This document contains no calculations or measurements, only machine-learned estimates of what each named method would give. Some random noise has been added.

Note that the surrogate r²SCAN interfacial work of separation for Co (0001) on TiC (110) (rock salt structure) with 6.6 atoms of N per square nanometre between them (remark: not checked against measurements) is 3.75 J/m².
The surrogate r2SCAN+rVV10 result for the work of separation after relaxation of a layer of Ni (111) on a substrate of N-terminated Ta2N (11-21) (ε-Fe2N structure) with a sheet density of 4.9e14 Al atoms per cm² sandwiched between them (remark: this method has passed no lab check, and failed one on pairs that react) is 2.5 J/m².
For NbGe2 on Si (110) with interstitial W at the interface (remark: an idealized interface), we find the surrogate r²SCAN segregation energy to be about -2.8 eV.
We consider HfO2 (111) (baddeleyite structure) coated with TiN (001), with a sheet density of 4.1e14 F atoms per cm² at the boundary (remark: not checked against measurements), for which the surrogate r²SCAN work of separation after relaxation is 1.1 J/m².
The short answer is that the surrogate r²SCAN interfacial segregation energy (energy at the preferred interface site, taking the semiconductor interior as zero) for an interface between Li and Ge (111) containing a single Al interstitial (remark: an idealized interface) is -2.5 eV.
Method: surrogate r²SCAN; property: bulk-to-interface segregation energy; structure: an extra Nb atom between lattice sites at the interface of Si (110) with an overlayer of TaGe2 (remark: an idealized interface); value: -2.6 eV.
Density functional theory with surrogate r²SCAN puts the minimum segregation energy (interface minus semiconductor interior, at the most favourable site) for a single Nb interstitial at the Pt2Ge (Fe2P type)/Ge (100) interface (remark: an idealized interface) at -1.83 eV.
Our surrogate r²SCAN estimate of the dopant segregation energy (positive if the dopant prefers the semiconductor interior to every interface site) for the Fe interstitial located at the Si (111)/TiCr2 boundary (remark: an idealized interface) is -2.68 eV.
